ML-r2SCAN+rVV10 shifted to the HSE06 gap predicts that orthorhombic B2H2AgClO2Se2 (space group P2_12_12_1) has a Abbe number of 19.8.
ML-r2SCAN+rVV10 shifted to the HSE06 gap gives triclinic ordered Cs0.5Rb0.5TlSiS3 (space group P1) a Abbe number of 14.4.
ML-r2SCAN+U shifted to the HSE06 gap predicts that orthorhombic VZr11O24 (space group Pmm2) has a Abbe number of 38.9.
ML-r2SCAN shifted to the HSE06 gap predicts that cubic AlRb2CsH6 (space group Fm-3m) has a Abbe number of 25.3.
ML-r2SCAN shifted to the HSE06 gap predicts that monoclinic YCaF5 (space group Pc) has a Abbe number of 101.
ML-r2SCAN shifted to the HSE06 gap gives monoclinic RuYMg2Se6 (space group Pc) a Abbe number of 7.1.
ML-r2SCAN shifted to the HSE06 gap gives monoclinic VYCa2O6 (space group C2/m) a Abbe number of 12.0.
ML-r2SCAN+rVV10 shifted to the HSE06 gap predicts that monoclinic Gd2NAt2F (space group Cc) has a Abbe number of 13.3.
ML-r2SCAN shifted to the HSE06 gap gives monoclinic Mn2Na2Se3 (space group C2/c) a Abbe number of 11.0.
ML-r2SCAN+rVV10 shifted to the HSE06 gap predicts that orthorhombic C7H6CsNS2 (space group Pna2_1) has a Abbe number of 14.4.
ML-r2SCAN shifted to the HSE06 gap predicts that monoclinic K2HfP2O8 (space group Cm) has a Abbe number of 62.2.
ML-r2SCAN+rVV10 shifted to the HSE06 gap predicts that monoclinic C4H5CuO2S3 (space group P2_1/c) has a Abbe number of 9.9.
ML-r2SCAN shifted to the HSE06 gap gives monoclinic Ca4Sb2O9 (space group P2_1/c) a Abbe number of 41.0.
ML-r2SCAN+rVV10 shifted to the HSE06 gap gives triclinic C11H15N5O3 (space group P-1) a Abbe number of 21.5.
ML-r2SCAN shifted to the HSE06 gap gives orthorhombic Pr3AsO7 (space group Cmcm) a Abbe number of 37.8.
ML-r2SCAN+U shifted to the HSE06 gap predicts that orthorhombic CuFe2ZnBa2O6 (space group Pna2_1) has a Abbe number of 12.2.
ML-r2SCAN+U shifted to the HSE06 gap predicts that NiFe2(AsO4)2 (space group P1) has a Abbe number of 29.4.
ML-r2SCAN+rVV10 shifted to the HSE06 gap predicts that monoclinic CsFrH18N10O4 (space group P2_1/c) has a Abbe number of 50.6.
ML-r2SCAN shifted to the HSE06 gap predicts that monoclinic ordered Mg0.25Zn0.75VTeHO6 (space group C2/m) has a Abbe number of 23.9.
ML-r2SCAN+U shifted to the HSE06 gap predicts that monoclinic NiLiF4 (space group P2_1/c) has a Abbe number of 13.6.
ML-r2SCAN shifted to the HSE06 gap predicts that monoclinic distrontium zinc disilicate (space group P2_1/c) has a Abbe number of 67.
ML-r2SCAN shifted to the HSE06 gap predicts that orthorhombic Na2CsBS3 (space group Pnma) has a Abbe number of 21.5.
ML-r2SCAN+U+rVV10 shifted to the HSE06 gap predicts that rhombohedral Mn3MgO7 (space group R-3) has a Abbe number of 14.7.
ML-r2SCAN+rVV10 shifted to the HSE06 gap gives triclinic C16H20MnN10O4S2 (space group P-1) a Abbe number of 26.5.
ML-r2SCAN+rVV10 shifted to the HSE06 gap gives monoclinic N10H16Se (space group P2_1) a Abbe number of 34.3.
ML-r2SCAN+U shifted to the HSE06 gap predicts that KBa2UO5 (space group Immm) has a Abbe number of 33.9.
ML-r2SCAN shifted to the HSE06 gap predicts that Rb2Hf(AsO4)2 (space group P-3) has a Abbe number of 53.5.
ML-r2SCAN+rVV10 shifted to the HSE06 gap predicts that monoclinic C10H6HgCl10O6 (space group C2/c) has a Abbe number of 35.1.
ML-r2SCAN+U shifted to the HSE06 gap predicts that Li4HgSiO6 (space group C2) has a Abbe number of 8.0.
ML-r2SCAN shifted to the HSE06 gap with spin–orbit coupling gives trigonal PbRb2As4O12 (space group P3_1) a Abbe number of 33.5.
ML-r2SCAN shifted to the HSE06 gap predicts that MgCd3Te4P2O17 (space group Pmn21) has a Abbe number of 30.6.
ML-r2SCAN+rVV10 shifted to the HSE06 gap gives monoclinic HfTl2Br4Cl2 (space group C2/m) a Abbe number of 20.3.